Estimates for ideal, clean interfaces

When the Ta$_{2}$B(101)–Pb(111) interface is calculated with ML-estimated r²SCAN+rVV10 (remark: this method has passed no lab check, and failed one on pairs that react), the work of separation W$_{sep}$ is 2.36 J/m^2. We ran ML-estimated r²SCAN+rVV10 on a film of TaGe$_{2}$(10$\bar{1}$0) on Pd(100) and found that its work of separation W$_{sep}$ is 4.13 J/m^2. We ran ML-estimated r²SCAN+rVV10 on a film of SrAgP(10$\bar{1}$0) on CuCrO$_{2}$(1$\bar{1}$02) and found that its work of separation W$_{sep}$ is 0.83 J/m^2. When a film of Nb$_{3}$B$_{2}$(100) on Nb$_{3}$S$_{4}$(10$\bar{1}$0) is calculated with ML-estimated r²SCAN+rVV10, the work of separation W$_{sep}$ is 3.3 J/m^2. We ran ML-estimated r²SCAN+rVV10 on a film of NbGa$_{3}$(001) on B$_{6}$O(01$\bar{1}$2) (remark: this method failed a lab check: work of separation) and found that its work of separation W$_{sep}$ is 2.78 J/m^2. When a film of MoP(10$\bar{1}$0) on K$_{2}$O(111) is calculated with ML-estimated r²SCAN+rVV10 (remark: this method failed a lab check: work of separation), the work of separation W$_{sep}$ is 0.71 J/m^2. When a film of Ni$_{3}$Se$_{2}$(10$\bar{1}$1) on InP(110) is calculated with ML-estimated r²SCAN+rVV10 (remark: this method failed a lab check: work of separation), the work of separation W$_{sep}$ is 0.85 J/m^2. We ran ML-estimated r²SCAN+rVV10 on a film of In(101) on CoGe$_{2}$(111) and found that its work of separation W$_{sep}$ is 1.51 J/m^2. We ran ML-estimated r²SCAN+rVV10 on a film of Au(110) on BiI$_{3}$(01$\bar{1}$2) (remark: this method failed a lab check: work of separation) and found that its work of separation W$_{sep}$ is 0.81 J/m^2. We ran ML-estimated r²SCAN+rVV10 on a film of Ni$_{3}$S$_{2}$(10$\bar{1}$1) on PdS(001) (remark: this method failed a lab check: work of separation) and found that its work of separation W$_{sep}$ is 1.13 J/m^2. We ran ML-estimated r²SCAN+rVV10 on Fm-3m NaCl(110) on Pnma LaScO3(100) and found that its work of separation W$_{sep}$ is 1 J/m^2. We ran ML-estimated r²SCAN+rVV10 on CuAu(101) on IrO2(101) (rutile structure) (remark: this method has passed no lab check, and failed one on pairs that react) and found that its work of separation W$_{sep}$ is 1.8 J/m^2. We ran ML-estimated r²SCAN+rVV10 on P63/mmc Ti2AlN(10-10) on Fddd RuAl2(111) (remark: this method failed a lab check: work of separation) and found that its work of separation W$_{sep}$ is 1.68 J/m^2. When a film of In$_{6}$WO$_{12}$(11$\bar{2}$0) on TlCl(110) is calculated with ML-estimated r²SCAN+rVV10, the work of separation W$_{sep}$ is 0.75 J/m^2. When a film of Zr$_{5}$Si$_{3}$(10$\bar{1}$1) on Sr$_{2}$NBr(10$\bar{1}$4) is calculated with ML-estimated r²SCAN+rVV10 (remark: this method failed a lab check: work of separation), the work of separation W$_{sep}$ is 1.68 J/m^2. When P4/mmm TaRu(101) on Pm-3m VRh3(100) is calculated with ML-estimated r²SCAN+rVV10, the work of separation W$_{sep}$ is 5.16 J/m^2.